Learned estimates of DFT results for possibly hypothetical materials (not first-principles results)

formula & symmetry & case & theory & WF [eV] \\
\hline
Hf₄N₅Ti & R-3m & (01-15)-oriented surface & ML-DFT-r2SCAN & 2.83 \\
Ga₁₄N₁₇O₄Po₅ & P-1 & (100)-oriented surface & ML-DFT-r2SCAN & 4.93 \\
Pt2MnSn & Fm-3m & (221) surface & ML-DFT-r2SCAN & 4.46 \\
C₂Nb₂V & R3m & (10-17)-oriented surface & ML-DFT-r2SCAN & 3.89 \\
La₆O₂₆Pb₂₁ & Immm & (001)-oriented surface & ML-DFT-r2SCAN & 3.48 \\
Bi₄La₅Se & Immm & (105)-oriented surface & ML-DFT-PBEsol & 3.38 \\
Nb₂O₃Ta₂ & R-3m & (10-17)-oriented surface & ML-DFT-r2SCAN & 3.71 \\
Cu₂Na₂S₃ & C2/m & (001)-oriented surface & ML-DFT-r2SCAN & 3.50 \\
CrAuAl2 & Pmmn & (010) surface & ML-DFT-r2SCAN & 4.58 \\
CoN₂Ti₂ & I4/mmm & (001)-oriented surface & ML-DFT-r2SCAN & 2.92 \\
Ca₈PtZn₂ & Cm & (100)-oriented surface & ML-DFT-r2SCAN & 2.73 \\
AlSSm₂ & Cmcm & (010)-oriented surface & ML-DFT-r2SCAN & 2.80 \\
Hf₆Rh₅ & Immm & (100)-oriented surface & ML-DFT-r2SCAN & 4.08 \\
CaCoLi₂N₅V & I4mm & (112)-oriented surface & ML-DFT-r2SCAN & 3.87 \\
Cs4SrIn2 & I4/mcm & (211) surface & ML-DFT-r2SCAN & 1.91 \\
calcium & R-3m & (0001)-oriented surface & ML-DFT-r2SCAN & 3.05 \\
Ru2NbAl & Fm-3m & (331) surface & ML-r2SCAN+rVV10 & 4.39 \\
Ca₈CdHgPd₂Pt & R-3m & (10-17)-oriented surface & ML-r2SCAN+rVV10 & 2.90 \\
CoFeLiSi & F-43m & (110)-oriented surface & ML-DFT-r2SCAN & 3.54 \\
CeCoTc3B4C2 & Pbam & (031) surface & ML-DFT-r2SCAN & 4.05 \\
K2Ta5N8 & P2/c & (32-1) surface & ML-DFT-r2SCAN & 2.38 \\
B₃Hf & R-3m & (10-11)-oriented surface & ML-DFT-PBEsol & 5.06 \\
Au₃Pt & P1 & (111)-oriented surface & ML-DFT-r2SCAN & 5.37 \\
PrRuSn₂ & Cmcm & (131)-oriented surface & ML-DFT-r2SCAN & 3.95 \\